README: all listed values are machine-learned estimates of what the stated method would give and should not be cited as calculations or measurements. Some random noise has been added.

Turning to an interstitial Nb atom adjacent to the O self-interstitial in theta-Al2O3, the ML-HSE06 hybrid DFT Eb (energy cost of separating the pair) for neutral defects amounts to 5.8 eV.
We consider the Al-on-Si substitution where rhodium silicide (FeSi type) meets silicon(001) (remark: an idealized interface), for which the ML-r2SCAN meta-GGA segregation energy per dopant atom is -1.9 eV.
At the ML-r2SCAN meta-GGA level, the segregation energy (negative when the best interface site is more stable than a site inside the semiconductor) for interstitial O at the a-In₀.₉P₀.₁O₁.₆/silicon(001) interface (remark: an idealized interface; a learned potential made the glass) is about -1.4 eV.
Within the ML-HSE06 hybrid DFT approximation, the binding energy (positive if they attract) (between neutral defects) for the W–Mo complex (W$_{Sr}$–Mo$_{i}$) in antiferrodistortive SrTiO$_3$ takes the value about 4.63 eV.
Within the ML-HSE06 hybrid DFT approximation, the binding energy of the added interstitial for diamond cubic Si (Fd-3m) containing Ti at an interstitial site attached to a vacancy decorated with two Ga on adjacent substitutional sites (remark: all defects neutral) takes the value 2.3 eV.
If ML-HSE06 hybrid DFT is used for the Fe–Nb complex (Fe_i–Nb_i) in cubic BN (boron nitride) (F-43m), the resulting association energy for neutral pair from neutral constituents (positive means attraction) is 2.2 eV.
As for a complex of one vacancy and two Be and one S on adjoining lattice sites in diamond-cubic Ge (Fd-3m) (remark: all defects neutral), the total cluster binding energy with ML-HSE06 hybrid DFT comes out at 3.5 eV.
In the case of Nb on Si's site next to interstitial Li in diamond cubic Si (Fd-3m), the association energy for neutral defects (positive = bound) from ML-HSE06 hybrid DFT is about 1.09 eV.
In the ML-r2SCAN+rVV10 description of the nickel(111)/rock salt-structured tantalum nitride (001) junction incorporating B impurities at 6.2e14 cm⁻² (remark: this method has passed no lab check, and failed one on pairs that react), the interfacial work of separation is 3.70 J m-2.
